Machine-learning estimates, not calculations

With ML-estimated r²SCAN+rVV10, we obtain for Im-3m Nb(110) on Pa-3 PdSb2(110) a W_sep of 3.22 J/m².
Calculations on P63/mmc InSe(0001) on P63/mmc InGaO3(10-10) with ML-estimated r²SCAN+rVV10 yield a W_sep of 0.31 J/m².
With ML-estimated r²SCAN+rVV10, we obtain for fcc Pt(110) with a tetragonal W5Si3(110) overlayer a W_sep of 5.16 J/m².
With ML-estimated r²SCAN+rVV10, we obtain for trigonal Nd2O2S(0001) with an orthorhombic CaBr2(110) overlayer a W_sep of 0.36 J/m².
With ML-estimated r²SCAN+rVV10, we obtain for Fm-3m Ac(111) on P4/mbm RbAlF4(001) (remark: this method failed a lab check: work of separation) a W_sep of 0.08 J/m².
Calculations on Hf(0001)/NaTaO3(001) with ML-estimated r²SCAN+rVV10 (remark: this method failed a lab check: a work of adhesion's change between two substrates) yield a W_sep of 2.39 J/m².
With ML-estimated r²SCAN+rVV10, we obtain for Pa-3 PtP2(110) on P-4m2 AlGaAs2(100) [zincblende (110)] a W_sep of 1.94 J/m².
With ML-estimated r²SCAN+rVV10, we obtain for trigonal Mg3Nb6O11(10-10) with a chalcopyrite-type CuPN2(110) overlayer a W_sep of 2.83 J/m².
Calculations on P63mc CdS(10-10) on R-3m SmSI(0001) with ML-estimated r²SCAN+rVV10 yield a W_sep of 0.23 J/m².
Calculations on hexagonal SrIn2P2(0001) with a cubic LaSe(100) overlayer with ML-estimated r²SCAN+rVV10 (remark: this method failed a lab check: work of separation) yield a W_sep of 1.43 J/m².
Calculations on monoclinic AlNbO4(001) with a cubic KMgF3(100) overlayer with ML-estimated r²SCAN+rVV10 yield a W_sep of 1.27 J/m².
With ML-estimated r²SCAN+rVV10, we obtain for trigonal BaMg2P2(0001) with a tetragonal Ni3P(110) overlayer (remark: this method failed a lab check: work of separation) a W_sep of 1.46 J/m².
With ML-estimated r²SCAN+rVV10, we obtain for hexagonal Ti3Se4(10-10) with a TiSi2(111) [Fddd] overlayer a W_sep of 1.47 J/m².
With ML-estimated r²SCAN+rVV10, we obtain for orthorhombic La2TiO5(100) with a monoclinic TaSe3(001) overlayer (remark: this method failed a lab check: work of separation) a W_sep of 0.67 J/m².
Calculations on rhombohedral NaScO2(0001) with a rhombohedral ZnSnF6(11-20) overlayer with ML-estimated r²SCAN+rVV10 yield a W_sep of 0.79 J/m².
With ML-estimated r²SCAN+rVV10, we obtain for hexagonal WN(10-10) with a rhombohedral Y2C(10-14) overlayer a W_sep of 2.47 J/m².
With ML-estimated r²SCAN+rVV10, we obtain for rock-salt LuN(100) with a monoclinic Ta2O5(110) overlayer a W_sep of 1.37 J/m².
Calculations on hexagonal ZrB2(10-11) with a hexagonal Mg(10-11) overlayer with ML-estimated r²SCAN+rVV10 yield a W_sep of 2.18 J/m².
With ML-estimated r²SCAN+rVV10, we obtain for trigonal CaSb2O6(10-12) with a kesterite Cu2ZnSnS4(100) overlayer a W_sep of 1.08 J/m².
Calculations on Im-3m Mo(100) on Fd-3m Ge(110) with ML-estimated r²SCAN+rVV10 (remark: this method failed a lab check: work of separation) yield a W_sep of 3.71 J/m².
Calculations on P213 CoSi(100) on I4/mmm VNi3(001) with ML-estimated r²SCAN+rVV10 yield a W_sep of 4.49 J/m².
Calculations on cubic Li2Te(111) with a trigonal AgScSe2(0001) overlayer with ML-estimated r²SCAN+rVV10 yield a W_sep of 0.88 J/m².
With ML-estimated r²SCAN+rVV10, we obtain for rhombohedral Sr2NBr(0001) with an orthorhombic Mo2C(101) overlayer (remark: this method failed a lab check: work of separation) a W_sep of 0.7 J/m².
Calculations on trigonal Ni2In3(10-10) with a tetragonal TiAl3(001) overlayer with ML-estimated r²SCAN+rVV10 yield a W_sep of 3.03 J/m².
Calculations on rhombohedral KSmS2(10-14) with a tetragonal CuAl2(211) overlayer with ML-estimated r²SCAN+rVV10 (remark: this method failed a lab check: work of separation) yield a W_sep of 0.9 J/m².
With ML-estimated r²SCAN+rVV10, we obtain for orthorhombic Sc2Te3(001) with a cubic ZnSe(110) overlayer a W_sep of 0.88 J/m².
With ML-estimated r²SCAN+rVV10, we obtain for Pm-3m YPt3(110) on Cc Cu2GeSe3(010) (remark: this method failed a lab check: work of separation) a W_sep of 2.47 J/m².
With ML-estimated r²SCAN+rVV10, we obtain for cubic MgTe2(100) with a tetragonal RuIn3(001) overlayer a W_sep of 1.59 J/m².
Calculations on tetragonal Nd2O2Te(103) with a rhombohedral CaGa2As2(11-20) overlayer with ML-estimated r²SCAN+rVV10 yield a W_sep of 0.82 J/m².
With ML-estimated r²SCAN+rVV10, we obtain for P6/mmm TaB2(0001) on Cmc21 Si2N2O(100) (remark: this method failed a lab check: work of separation) a W_sep of 3.55 J/m².
With ML-estimated r²SCAN+rVV10, we obtain for Ce(111)/α-cristobalite-structured SiO2(111) (remark: this method failed a lab check: a work of adhesion's change between two substrates) a W_sep of 1.55 J/m².
With ML-estimated r²SCAN+rVV10, we obtain for hexagonal BN(0001) with a cubic ZrMo2(111) overlayer (remark: this method failed a lab check: work of separation) a W_sep of 0.85 J/m².